{"formula": "junction between β-Al₀.₇₅In₀.₅Ga₀.₇₅O₃ and β-(AlₓGa₁₋ₓ)₂O₃ (x = 0.375), strained to β-AlGaO₃ (001)", "xc": "an ML model of a dielectric-dependent hybrid with spin–orbit coupling", "remark": "this method failed a lab check", "CBO (second layer relative to the first layer) [eV]": 0.75}
{"formula": "junction between β-Al₀.₇₅In₀.₅Ga₀.₇₅O₃ and β-AlInₓGa₁₋ₓO₃ (x = 0.25), strained to β-Al₀.₂₅In₀.₂₅Ga₁.₅O₃ (2̄01)", "xc": "an ML model of a dielectric-dependent hybrid with spin–orbit coupling", "remark": "this method failed a lab check", "CBO (second layer relative to the first layer) [eV]": 0.35}